Predictions of a model fitted to DFT for materials that may not exist (not calculations)

PAsO3 (space group P2_1/c, monoclinic) by ML-r²SCAN+rVV10 -> formation energy -1.69 eV per atom